Output of a DFT surrogate (not calculations).

When the InxGa1−xAs (x = 0.125)/ZnS1−xSex (x = 0.75) interface on GaAs(001) is calculated with ML-HSE06+SOC (remark: this method failed a lab check), the ΔEc (second layer relative to the first layer) is 0.28 eV.

We ran ML-r2SCAN+rVV10 with HSE06 band edges on Ir(001) on KCl(001) (rock salt structure) and found that its φBn is 3.19 eV.

When non-crystalline SnO2-Al2O3-SiO2-WO3 (molar ratio 78.7:6.4:9.6:5.3) is calculated with ML-r2SCAN with HSE06's shift (remark: a learned potential made the glass; this method failed a lab check), the estimated Tauc gap is 2.90 eV.

We ran ML-r2SCAN+rVV10 on monolayer α-In2Se3 (octahedral In down) on Ru(11-20) and found that its unrelaxed separation energy per unit area is 4.66 J/m2.

We ran ML-r2SCAN with HSE06 band edges on the diamond (001)/ScNi2Ga interface (remark: this method failed a lab check) and found that its φBn is 4.07 eV.

When BAlCr2O6 (R3) is calculated with ML-r2SCAN+U (remark: without LO-TO splitting), the highest-frequency Γ mode without LO–TO splitting is 973 cm-1.

We ran ML-DFT-PBEsol on OsLiCa2O6 (I4/m, #87) and found that its resistivity ρ at 300 K is 105 μΩ cm.

We ran ML-DFT-HSE06 on the (110) surface of ordered Mg3Sb0.5As1.5 (Ia-3, #206) (from the bulk band edges) and found that its IP is 4.90 eV.